Calculated results with some random noise added

zinc blende boron nitride, nitrogen–boron divacancy (V_N–V_B) by approximate hybrid DFT (HSE06) (remark: v_N can rearrange into a lower defect) → binding energy (positive if they attract) (v_B(-2) + v_N(+1) → v_B–v_N(-1)) 3.05 eV
ordered Hf₀.₅Zr₀.₅O₂ (space group Pc, monoclinic), yttrium–scandium complex (Y_Zr–Sc_Hf), atomically ordered alloy by approximate hybrid DFT (HSE06) (remark: the host may rearrange around Sc_Hf–Y_Zr(+2); the host may rearrange around Sc_Hf(+1); the host may rearrange around Y_Zr(+1)) → binding energy (positive if they attract) (Fermi level at the host's own trapped hole's level) 1.11 eV
monoclinic hafnia, fluorine–indium complex (Fᵢ–In_Hf) by approximate hybrid DFT (HSE06) (remark: In_Hf–F_i(0) can rearrange into a lower defect; the host may rearrange around In_Hf–F_i(0); In_Hf–F_i can rearrange into a lower defect) → transition level above valence band (0/-2) 1.72 eV
β-silicon nitride, silicon–boron complex (Si_N–B_Si) by approximate hybrid DFT (HSE06) (remark: B_Si–Si_N(0) can rearrange into a lower defect; B_Si–Si_N can rearrange into a lower defect) → transition level above valence band (+1/0) 1.32 eV
IGZO (space group P2/m, monoclinic), lithium–aluminum complex (Li_Zn–Al_Ga), atomically ordered alloy by approximate hybrid DFT (HSE06) → binding energy (positive if they attract) (Al_Ga(0) + Li_Zn(-1) → Al_Ga–Li_Zn(-1)) 0.01 eV
sinoite (disilicon dinitride oxide), fluorine on the oxygen site by approximate hybrid DFT (HSE06) → transition level above valence band (+1/-1) 4.25 eV
wurtzite gallium(III) nitride, tin–calcium complex (Sn_Ga–Ca_Ga) by approximate hybrid DFT (HSE06) → binding energy (positive if they attract) (Ca_Ga(0) + Sn_Ga(+1) → Ca_Ga–Sn_Ga(+1)) 0.29 eV
monoclinic zirconium dioxide, nitrogen–gallium complex (N_O–Ga_Zr) by approximate hybrid DFT (HSE06) → binding energy (positive if they attract) (Ga_Zr(-1) + N_O(+4) → Ga_Zr–N_O(+3)) 2.33 eV
C-type yttria, silicon on the yttrium site by approximate hybrid DFT (HSE06) → transition level below conduction band (+1/-1) 1.35 eV
rutile GeO2 (space group P42/mnm), N on O's site next to a vacancy of O by approximate hybrid DFT (HSE06) → binding energy (positive if they attract) (N_O(-1) + v_O(0) → N_O–v_O(-1)) 0.42 eV
4H-silicon carbide, carbon–carbon complex (C_Si–C_Si) by approximate hybrid DFT (HSE06) → binding energy (positive if they attract) (Fermi level at mid-gap) -0.06 eV
wurtzite aluminum nitride (space group P6₃mc, hexagonal), titanium–beryllium complex (Ti_Al–Be_Al) by approximate hybrid DFT (HSE06) → transition level above valence band (0/-1) 4.1 eV
titania (space group I4₁/amd, tetragonal), indium interstitial migration, anatase, q=+3 by approximate DFT (r2SCAN) → migration barrier (in all three dimensions) 0.46 eV
ZB indium(III) phosphide, silicon–selenium complex (Si_In–Se_P) by approximate hybrid DFT (HSE06) (remark: at or just beyond a band edge in HSE06) → transition level above valence band (+2/0) 1.56 eV
alpha-germanium, sulfur–aluminum complex (S_Ge–Al_Ge) by approximate hybrid DFT (HSE06) → binding energy (positive if they attract) (Al_Ge(-1) + S_Ge(0) → Al_Ge–S_Ge(-1)) 0.99 eV
alpha-quartz SiO2 (space group P3221), B on Si's site next to a vacancy of O by approximate hybrid DFT (HSE06) → transition level above valence band (0/-1) 5.06 eV
zinc blende gallium(III) arsenide, magnesium–magnesium complex (Mg_Ga–Mg_Ga) by approximate hybrid DFT (HSE06) → binding energy (positive if they attract) (Mg_Ga(-1) + Mg_Ga(-1) → Mg_Ga–Mg_Ga(-2)) -0.25 eV
zinc(II) selenide (space group F-43m, cubic), ruthenium interstitial migration, zinc-blende, q=0, unpaired electrons: 2 by approximate DFT (r2SCAN) → migration barrier (in all three dimensions) 0.9 eV
molybdenum disulphide (space group P6₃/mmc, hexagonal), zirconium interstitial migration, bulk 2H, q=0 by approximate DFT (r2SCAN) (remark: In r2SCAN a form with the displaced host atom further from the guest, or the host further rearranged, lies up to 0.3 eV below the lowest compact form) → migration barrier (within the (0 0 1) plane) 0.77 eV
silicon (space group Fd-3m, cubic), oxygen interstitial migration, diamond-cubic, q=0 by approximate DFT (r2SCAN) (remark: At the highest saddle the closed shell isn't the lowest electronic state) → migration barrier (in all three dimensions) 2.69 eV
Au (space group Fm-3m), In migration by the vacancy mechanism, fcc, on Au's site, paired with a vacancy of Au by approximate DFT (r2SCAN) → migration barrier (in all three dimensions) 0.7 eV
zinc blende Si₀.₅Ge₀.₅, tin–gallium complex (Sn_Ge–Ga_Si), atomically ordered alloy by approximate hybrid DFT (HSE06) (remark: Sn_Ge(0) can rearrange into a lower defect) → binding energy (positive if they attract) (Fermi level at the conduction band's bottom) 0.06 eV
diamond (carbon), tin–sulfur complex (Sn_C–S_C) by approximate hybrid DFT (HSE06) (remark: S_C–Sn_C(0) has rearranged away from the named sites; the host may rearrange around S_C–Sn_C(0); S_C–Sn_C(0) may not be converged) → binding energy (positive if they attract) (between neutral defects) 0.31 eV
fluorite calcium fluoride, hydrogen–vacancy complex (Hᵢ–V_Ca) by approximate hybrid DFT (HSE06) → binding energy (positive if they attract) (v_Ca(-2) + H_i(+1) → v_Ca–H_i(-1)) 2.51 eV